Surrogate-model predictions for materials that may not exist (not first-principles results)

Within ML-HSE06, P substituting for Si in ZrSiO4 [I41/amd] (remark: further charges may be stable) is found to have an ε(+/0) − Ev of 5.57 eV.
Cl substituting for O in C(SO3)2 [P21/c] was studied in ML-HSE06 (remark: further charges may be stable), where its ε(+/0) − Ev equals 2.58 eV.
Within ML-r2SCAN with HSE06 band edges, O substituting for F in CaF2 [Pbcn] (remark: further charges may be stable) is found to have an ε(+/0) − Ev of 1.88 eV.
An O-site vacancy in Hf6Sn3PbO20 [P2/c] was studied in ML-r2SCAN+rVV10 with HSE06 band edges (remark: further charges may be stable), where its ε(+/0) − Ev equals 2.20 eV.
F substituting for O in LuNbO4 [P2/c] was studied in ML-r2SCAN with HSE06 band edges (remark: further charges may be stable), where its ε(+/0) − Ev equals 3.97 eV.
A Sn-site vacancy in SnAs2O7 [P21/c] was studied in ML-r2SCAN with HSE06 band edges (remark: further charges may be stable), where its ε(+/0) − Ev equals 1.82 eV.
Within ML-r2SCAN with HSE06 band edges, a Pd-site vacancy in Be2Pd4O9F2 [C2/m] (remark: further charges may be stable) is found to have an ε(+/0) − Ev of 0.81 eV.
Within ML-DD-RSH-CAM, S on Si's site in Zn2SiS4 [Pnma] (remark: further charges may be stable) is found to have an ε(+/0) − Ev of 1.62 eV.